All values below are estimates from a machine-learned model of what the named method would give, not calculations or measurements. Some random noise has been added.

System: an extra Zn atom on the monolayer with one W atom adsorbed on the sheet as its nearest neighbour in monolayer MoS2; functional: ML-HSE06; complex binding energy (sum of the two neutral formation energies minus that of the neutral pair): 1.6 eV.
The ML-r2SCAN result for the segregation energy (minimum dopant energy over interface sites minus its energy within the semiconductor) of a single W interstitial sitting between the Li film and the Ge(111) surface (remark: an idealized interface) is -2.0 eV.
In the ML-r2SCAN description of Zr at an interstitial site at the buried interface of In-covered Si(111) (remark: an idealized interface), the solute segregation energy (energy with the dopant at its preferred interface site less that with it in the semiconductor) is -2.28 eV.
Modelling the nearest-neighbour configuration of one Sr atom in place of a host Si atom and the N interstitial in 4H-SiC with ML-HSE06, one finds that the neutral-pair binding energy (positive when the pair is more stable than its separate neutral parts) is 1.5 eV.
For a system consisting of substitutional Re on the Si site immediately neighbouring the Re_Si substitutional defect in α-quartz SiO2, the ML-HSE06 binding energy (neutral pair relative to its separate neutral parts, positive if bound) is 3.4 eV.
Turning to Pb(111) deposited over S at an areal density of 2.8 nm^-2 on Al-ended 211 MAX-type Ti2AlC(0001) (remark: this method has passed no lab check, and failed one on pairs that react), the ML-r2SCAN+rVV10 work of separation after relaxation amounts to about 0.5 J/m².
ML-HSE06 | the B_i defect next to a single Fe interstitial in zinc-blende ZnTe | association energy (energy released on pairing, with all species neutral) | 2.8 eV
